Surrogate-model predictions

crystal & method & remark & work of separation [J/m²] \\
\hline
Pt$_{2}$Si(112) (I4/mmm) with a Ru$_{5}$Si$_{3}$(110) (Pbam) overlayer & surrogate r²SCAN+rVV10 & - & 4.14 \\
FeB(110) (Pnma) with a Sc$_{2}$C(01-11) (P-3m1) overlayer & surrogate r²SCAN+rVV10 & - & 3.7 \\
V(111) (Im-3m) with a TiN(100) (Fm-3m) overlayer & surrogate r²SCAN+rVV10 & - & 3.82 \\
WC(10-11) (P-6m2) with a HoHg(111) (Pm-3m) overlayer & surrogate r²SCAN+rVV10 & - & 3.12 \\
P63/mmc Nb2GaC(0001) on Pnma YFeO3(110) & surrogate r²SCAN+rVV10 & this method failed a lab check: work of separation & 3.18 \\
GaAs(111)A (F-43m) with a MgBe$_{2}$N$_{2}$(0001) (P-3m1) overlayer & surrogate r²SCAN+rVV10 & - & 0.52 \\
Pm-3m CoAl(110) on R-3m KLuS2(10-14) & surrogate r²SCAN+rVV10 & this method failed a lab check: work of separation & 0.74 \\
Pb$_{3}$O$_{4}$(110) (Pbam) with a Co(110) (Fm-3m) overlayer & surrogate r²SCAN+rVV10 & this method failed a lab check: work of separation & 2.04 \\
BaPd(010) (Cmcm) with a Zr$_{3}$O(11-23) (R-3c) overlayer & surrogate r²SCAN+rVV10 & - & 1.84 \\
BAs(111)B (F-43m) with a V$_{3}$Sn(100) (Pm-3n) overlayer & surrogate r²SCAN+rVV10 & this method failed a lab check: work of separation & 3.05 \\
C2/c SrGa4O7(110) on R-3m RbLaO2(10-14) & surrogate r²SCAN+rVV10 & - & 1.47 \\
ZnS(110) (F-43m) with a PtSn$_{2}$(110) (Fm-3m) overlayer & surrogate r²SCAN+rVV10 & this method failed a lab check: work of separation & 0.51 \\
C(100) (Fd-3m) with a Ni$_{3}$C(11-23) (R-3c) overlayer & surrogate r²SCAN+rVV10 & this method failed a lab check: work of separation & 4.22 \\
NdN(100) (Fm-3m) with a Co(0001) (P6$_{3}$/mmc) overlayer & surrogate r²SCAN+rVV10 & this method failed a lab check: work of separation & 2.01 \\
CaCrO$_{4}$(101) (I4$_{1}$/amd) with a V$_{3}$Sb(110) (Pm-3n) overlayer & surrogate r²SCAN+rVV10 & this method failed a lab check: work of separation & 2.9 \\
Co$_{2}$FeSi(110) (Fm-3m) with a ZrPtGe(001) (Pnma) overlayer & surrogate r²SCAN+rVV10 & - & 3.68 \\
P63/mmc AuSn(10-11) on F-43m ScAuSn(100) & surrogate r²SCAN+rVV10 & this method failed a lab check: work of separation & 2.02 \\
TaSe$_{3}$(001) (P2$_{1}$/m) with a Ta$_{2}$N(10-10) (P-31m) overlayer & surrogate r²SCAN+rVV10 & - & 2.15 \\
CaCl$_{2}$(010) (Pnnm) with a TmAu(100) (Pm-3m) overlayer & surrogate r²SCAN+rVV10 & this method failed a lab check: work of separation & 0.69 \\
Ce(001) on CoSi2(110) (fluorite structure) & surrogate r²SCAN+rVV10 & this method has passed no lab check, and failed one on pairs that react & 3.78 \\
V$_{2}$O$_{5}$(001) (P2$_{1}$/m) with a Pt(111) (Fm-3m) overlayer & surrogate r²SCAN+rVV10 & this method failed a lab check: work of separation & 0.73 \\
Ta$_{4}$AlC$_{3}$(0001) (P6$_{3}$/mmc) with a HfN(100) (Fm-3m) overlayer & surrogate r²SCAN+rVV10 & - & 2.82 \\
CsN$_{3}$(100) (I4/mcm) with a ZrN(100) (Fm-3m) overlayer & surrogate r²SCAN+rVV10 & this method failed a lab check: work of separation & 1.1 \\
MgF$_{2}$(100) (rutile structure)/Al(111) interface & surrogate r²SCAN+rVV10 & this method failed a lab check: a work of adhesion's change between two substrates & 0.25 \\
Fd-3m ZrMo2(111) on P4/mmm TaRu(110) & surrogate r²SCAN+rVV10 & - & 5.47 \\
HfH$_{2}$(101) (I4/mmm) with a NbP(001) (I4$_{1}$md) overlayer & surrogate r²SCAN+rVV10 & - & 3.09 \\
I4/mcm Ba3TiS5(001) on Cmcm Sr3Sn2O7(100) & surrogate r²SCAN+rVV10 & - & 0.57 \\
OsO$_{2}$(101) (rutile structure)/Nb(110) interface & surrogate r²SCAN+rVV10 & this method has passed no lab check, and failed one on pairs that react & 4.6 \\
TiSi$_{2}$(010) (C49 structure)/CuZn(110) interface & surrogate r²SCAN+rVV10 & this method has passed no lab check, and failed one on pairs that react & 3.25 \\
CuAu(110) (P4/mmm) with a TiGe$_{2}$(001) (Fddd) overlayer & surrogate r²SCAN+rVV10 & - & 2.4 \\
Ni$_{3}$Se$_{2}$(01-12) (R32) with a Nb$_{3}$Au(110) (Pm-3n) overlayer & surrogate r²SCAN+rVV10 & - & 3.61 \\
ZnGeN$_{2}$(010) (Pna2$_{1}$) with a Ru$_{4}$Si$_{3}$(001) (Pnma) overlayer & surrogate r²SCAN+rVV10 & this method failed a lab check: work of separation & 2.67 \\